Estimated by a model fitted to DFT

AlN (P63mc), 0 state of Te in interstitial configuration, wurtzite by ML-HSE06 => activation energy for migration 1.48 eV
4H-SiC, Ga on the Si site next to substitutional Hf on the C sublattice by ML-HSE06 => complex binding energy with E_F at mid-gap 0.71 eV
h-BN (P63/mmc), Sr_B substitutional defect directly beside B on the N sublattice by ML-HSE06 => binding energy of the pair in charge state -2 -0.07 eV
HfZrO4 (Pc), complex of an empty O lattice site and the Ag-on-Zr substitution at nearest-neighbour separation, an ordered alloy by ML-HSE06 => neutral-state association energy 6.98 eV
HfSiO4 (I41/amd), As_O-W_Si pair by ML-HSE06 (remark: shallow levels aren't counted) => transition level above valence band (-2/-3) 6.74 eV
alpha-Al2O3 (R-3c), Na on the Al sublattice paired with one P atom in place of a host O atom at nearest-neighbour distance by estimated HSE06 => binding energy with pair and constituents neutral 4.73 eV
cubic diamond (C), Cl_C-K_C pair by ML-predicted HSE06 => energy lowering upon pairing, Cl_C(+2) + K_C(-1) → Cl_C–K_C(+1) 5.91 eV
monoclinic HfO2, Se_O-Co_i pair by ML-predicted HSE06 => association energy for Se_O(+1) + Co_i(+2) → Se_O–Co_i(+3) 0.3 eV
monoclinic ZrO2 (P21/c), interstitial Cu atom next to the Mg_Zr substitutional defect by ML-estimated HSE06 (remark: shallow levels aren't counted) => energy of the +1/0 transition above the valence band top 0.99 eV
diamond cubic Si (Fd-3m), interstitial F atom in the first coordination shell of a single Ni interstitial by ML-predicted HSE06 => complex binding energy, F_i(+1) + Ni_i(0) → F_i–Ni_i(+1) 0.21 eV
InGaZnO4 (P2/m), Be occupying one In site immediately neighbouring substitutional Ge on the In site, an ordered alloy by ML-HSE06 => association energy for Be_In(0) + Ge_In(+1) → Be_In–Ge_In(+1) 0.13 eV
zinc-blende InP (F-43m), C on In's site next to La on In's site by ML-predicted HSE06 (remark: shallow levels aren't counted) => transition level above valence band (+1/-1) 1.29 eV
monoclinic Ga2O3, K at a site normally held by Ga adjacent to a single K interstitial by ML-HSE06 => binding energy when E_F lies at mid-gap 1.24 eV
wurtzite GaN, As_N-Re_Ga pair by estimated HSE06 (remark: shallow levels aren't counted) => position of the +1/0 level above the VBM 2.51 eV
cuprite Cu2O, extra, interstitial Cr atom beside Be on the Cu site by estimated HSE06 => equilibrium binding energy at the conduction band's bottom 0.84 eV
α-quartz SiO2, C atom occupying a Si site next to a Li atom at an interstitial site by ML-predicted HSE06 => neutral complex dissociation energy 1.89 eV
bulk 2H-MoS2, first-neighbour pair formed by interstitial Li and Be at a site normally held by Mo by ML-predicted HSE06 => neutral-state association energy 1.97 eV
rutile TiO2, S in place of one O atom paired with Zn replacing a Ti atom by ML-estimated HSE06 => association energy for S_O(+2) + Zn_Ti(-2) → S_O–Zn_Ti(0) 0.71 eV
In0.5Ga0.5As, with In and Ga in alternate (001) planes (the real alloy is mostly random), one Br atom in place of a host As atom and substitutional Sc on the Ga site side by side by ML-HSE06 => binding energy (positive if they attract) (between neutral defects) 0.19 eV
rutile GeO2 (P42/mnm), N_O-Cr_i complex by ML-predicted HSE06 (remark: shallow levels aren't counted) => ε(+3/+2) − E_V 0.6 eV
zinc-blende GaP (F-43m), Ca_Ga substitution paired with Si in place of one Ga atom by estimated HSE06 => binding energy of the complex formed via Ca_Ga(-1) + Si_Ga(+1) → Ca_Ga–Si_Ga(0) 0.46 eV
zinc-blende CdTe, 0 state of vacancy-assisted Se on Te sites (with V_Te) by estimated r2SCAN => rate-limiting migration barrier 1.64 eV
cubic Y2O3, N_O-Mn_i pair by ML-predicted HSE06 (remark: shallow levels aren't counted) => transition level above valence band (+4/+3) 0.86 eV
MgO (Fm-3m), mobile interstitial Fe with charge +3, rock-salt by surrogate r2SCAN => hopping barrier for long-range diffusion 0.94 eV
bixbyite In2O3 (Ia-3), complex of one Fe atom in place of a host In atom and Sn substituting for In at nearest-neighbour separation by ML-estimated HSE06 => charge-neutral pair binding energy 0.51 eV
2H-WS2 (P63/mmc), S monovacancy adjacent to a single Mg atom replacing W by ML-HSE06 => binding energy (positive if they attract) (Fermi level at mid-gap) 0.87 eV
Si2N2O, interstitial Hf atom with charge +4, orthorhombic by estimated HSE06 => rate-limiting migration barrier 1.58 eV
zinc-blende GaAs (F-43m), Te on As's site next to Zr on Ga's site by ML-estimated HSE06 => neutral complex dissociation energy -0.04 eV